# Surrogate-model predictions for possibly hypothetical materials

When ZnTa2N4 in P63cm is calculated with ML-r2SCANh (remark: without LO-TO splitting), the maximum zone-center phonon frequency (no LO-TO splitting) is 880 cm⁻¹.